This document contains no calculations or measurements, only machine-learned estimates of what each named method would give. Some random noise has been added.

Note on a nearest-neighbor P_Si–Sb_Si pair in Si: binding energy (positive if they attract) (between neutral defects) with ML-predicted HSE06 is about 0.58 eV.
ML-predicted HSE06 puts the pairing energy (energy cost of separating the pair) for neutral defects for tantalum at a substitutional site complexed with aluminum at a substitutional site in germanium at about 0.12 eV.
With ML-predicted r2SCAN, the work of separation after relaxation for the Sn(100)/ZnO(10-10) boundary decorated with 2.6 H atoms per square nanometre (remark: not checked against measurements) is about 0.51 J m-2.
Checked the ML-predicted HSE06 binding energy Eb (> 0 is attractive) for neutral defects for C on O's site next to interstitial Mn in rutile GeO2 (P42/mnm) and got about 4.4 eV.
ML-predicted HSE06 puts the binding energy Eb for neutral defects (energy cost of separating the pair) for the vacancy–Fe complex (Va_{Se}–Fe_{i}) in cubic zinc selenide at 1.9 eV.
The binding energy (positive if they attract) (between neutral defects) that ML-predicted HSE06 assigns to Zr at the Zn position next to a vacancy on the Se sublattice in cubic zinc selenide is about 1.4 eV.
Going by ML-predicted r2SCAN, the segregation energy per dopant atom for Gd (hcp) on SiGe(110) with the Sn_Si substitutional defect at the interface (remark: an idealized interface) should be -0.7 eV.
The ML-predicted HSE06 value of the binding energy for neutral pair from neutral constituents (energy cost of separating the pair) for the Pd-N pair (Pd$_\text{i}$–N$_\text{O}$) in cubic yttrium sesquioxide (Ia$\bar{3}$) is 3.5 eV.
Turning to an extra Ru atom between lattice sites attached to the Se4V complex in diamond-cubic Ge (Fd-3m), the ML-predicted HSE06 incremental binding energy (separate cluster and interstitial minus the combined complex, all neutral) amounts to 1.2 eV.
As for In on the Si sublattice at the boundary between Si(110) and a film of ScCo (remark: an idealized interface), the interface segregation energy (lowest-energy interface site minus semiconductor bulk site) with ML-predicted r2SCAN comes out at about -1.06 eV.
For reference, the ML-predicted r²SCAN+rVV10 work of separation (relaxed, with the impurity staying on whichever surface gives the lower energy) for Pt(111) on Nb<sub>2</sub>O<sub>5</sub>(111) with 8.9e14 atoms/cm² of F trapped beneath the film (remark: this method failed a lab check: a work of adhesion's change between two substrates) is 1.1 J m-2.
With the ML-predicted r2SCAN functional, the segregation energy (final minus initial energy as the dopant leaves the semiconductor interior for the best interface site) for interstitial O at the junction of ScIr<sub>2</sub> (relaxed from COD 2310175) and SiGe(110) (remark: an idealized interface) works out to -1.3 eV.
